Values estimated by a neural network for possibly hypothetical materials:

Pnma TiB(001) on Cmcm ScSi(111) was studied in ML-r2SCAN+rVV10 (remark: this method failed a lab check), where its work of separation equals 3.18 J/m². orthorhombic AlGaCuTa [Pmmm, orthorhombic] was studied in ML-DFT-r2SCAN, where its plasma frequency equals 5.28 eV.